- Sr6CaTa2Ga21B6 (P3m1): ML-r2SCAN CIELAB lightness 80.5